Output of a DFT surrogate for possibly hypothetical materials (not calculations)

compound, space group, functional, remark, result
"P63/mmc Cd(0001) on Fm-3m NaI(100), fit 2", -, ML-r2SCAN+rVV10 with HSE06 band edges, this method failed a lab check, Schottky barrier Φn 1.98 eV
tetragonal Ni₃P(101) on top of cubic RbCaF₃(110), -, ML-r2SCAN+rVV10, this method failed a lab check, work of separation 0.78 J/m^2
orthorhombic Ga₉Ru₂Y₃, Immm, ML-DFT (r2SCAN), -, ΔHf -0.64 eV/atom
BeCdCuNiO4, P1, ML-r2SCAN+U, -, modulus of rigidity 53 GPa
amorphous SiO2/HfO2 with an oxide layer of 75% Pa and 25% Al, -, ML-DFT (r2SCAN), a learned potential made the glass; this method failed a lab check; the HfO2 is largely crystalline, threshold voltage shift ΔVth -0.107 V
SnF2, C2/c, ML-r2SCAN+rVV10, -, ΔHf -2.41 eV/atom
monoclinic ordered V₂Si₀.₂₅Ge₀.₇₅O₄, P2₁/m, ML-DFT (r2SCAN), -, bulk modulus 152 GPa
"a-SiO₂/(Ca,In)Ox/a-HfO₂ (Ca:In = 75:25 in the interlayer)", -, ML-DFT (r2SCAN), a learned potential made the glass; this method failed a lab check; the HfO2 is largely crystalline, threshold voltage shift ΔVth -0.733 V